Ti3Pt5 on O-terminated diamond(110) was studied in ML-DFT-r2SCAN, where its interfacial energy equals -1.67 J m⁻².
amorphous silicon aluminum oxynitride (Al/(Si+Al) = 0.27, N/(N+O) = 0.26) was studied in ML-r²SCAN+rVV10 (remark: a learned potential made the glass), where its ΔEf equals -2.44 eV/atom.
Within ML-DFT-r2SCAN, SnCuPd₁₄ in Amm2 is found to have a predicted electronic band gap of 0.00 eV.
The (101) surface plane of Ga₆Hf₅Sc₅ in Amm2 was studied in ML-DFT-r2SCAN, where its specific surface energy equals 1.69 J m⁻².
Se₄H₄FP₃O in P2₁/c was studied in ML-DFT-HSE06, where its predicted electronic band gap equals 3.29 eV.
Within ML-r²SCAN on a learned potential's paths, interstitial Ca (Caᵢ) diffusion in BiCa₃N in Pm3̄m (ion charge: 2, path: the easiest) is found to have an Em of 0.35 eV.
A dilute solid solution of manganese in Sc (scandium) in P6₃/mmc was studied in ML-DFT-r2SCAN, where its E_sol relative to the pure solute element equals 0.29 eV.
Within ML-DFT-r2SCAN, AgRb₂AsSe₄ in P1̄ is found to have a r2SCAN-calculated ε_inf of 5.07.
The (10-12) surface of PtTc2 in P63/mmc was studied in ML-r²SCAN+rVV10, where its work function equals 4.86 eV.
Within ML-HSE06 with spin–orbit coupling, the interface of AlAsSb (Sb content 56.25%) with AlGaSb (Al content 12.5%) grown on InAs(001) (remark: this method failed a lab check) is found to have a ΔEv (AlAs₀.₄₃₇₅Sb₀.₅₆₂₅ relative to Al₀.₁₂₅Ga₀.₈₇₅Sb) of -0.57 eV.
Within ML-r²SCAN, quasi-harmonic to first order, Hf₆Ra₄O₁₉ in I23 is found to have a mean linear thermal expansion coefficient at 300 K from r2SCAN of 7.4 ×10⁻⁶ K⁻¹.
Within ML-DFT-r2SCAN, the (102̄) surface plane of monoclinic lithium metaborate is found to have a specific surface energy of 0.41 J m⁻².
Within ML-DFT-HSE06, C₆H₁₁FNO₂Ru in P1̄ is found to have a predicted electronic band gap of 3.91 eV.
Within ML-r²SCAN+rVV10, KInCl4 in Pnna is found to have an effective mass (holes) of 6.2 m₀.
the Pd (100)/1L PtS₂ contact was studied in ML-r²SCAN+rVV10 with HSE06 band edges (remark: this method failed a lab check), where its electron Schottky barrier equals 1.23 eV.
Within ML-DFT-r2SCAN, the neutral N vacancy (V_N) in MnSi₈W₃N₁₆ in P2₁/m (N-rich) is found to have a formation enthalpy of 3.35 eV.